Machine-learning estimates, not calculations

Crystal; Functional; Remark; Ideal work of separation [J m⁻²]
cubic TiRu(100) on top of orthorhombic Hf3AlN(001); ML-estimated r2SCAN+rVV10; -; 5.26
R-3m RbYS2(10-14) on R-3m RbNdS2(10-14); ML-estimated r2SCAN+rVV10; -; 0.97
P-6m2 NbN(10-10) on Fdd2 Au2O3(100); ML-estimated r2SCAN+rVV10; this method failed a lab check: work of separation; 2.38
P21/m ZrS3(001) on I41/a SrMoO4(001); ML-estimated r2SCAN+rVV10; -; 0.26
monoclinic BiVO4(11-1) on top of hexagonal MoSe2(0001); ML-estimated r2SCAN+rVV10; -; 0.32
rock-salt HoS(100) on top of orthorhombic Ru5Si3(100); ML-estimated r2SCAN+rVV10; -; 2.43
orthorhombic CaAg(001) on top of TaN(10-10) (P-6m2); ML-estimated r2SCAN+rVV10; -; 1.83
rutile IrO2(110) on top of hexagonal Pt2Ge(10-10); ML-estimated r2SCAN+rVV10; -; 2.18
cubic NaBr(100) on top of rhombohedral Sb2TeSe2(0001); ML-estimated r2SCAN+rVV10; -; 0.22
pyrochlore Bi2Ru2O7(100) on top of TiSi2(010) (Cmcm); ML-estimated r2SCAN+rVV10; -; 2.91
cubic HfC(100) on top of monoclinic PbTi3O7(001); ML-estimated r2SCAN+rVV10; this method failed a lab check: work of separation; 1.75
cubic ScNiSb(110) on top of zinc-blende ZnTe(110); ML-estimated r2SCAN+rVV10; -; 1.7